Calculated results with some random noise added

2H-AlN, Ca-Be pair (Ca_{Al}–Be_{Al})
functional: approximate DFT-HSE06
Eb for neutral defects (energy released on pairing): 0.3 eV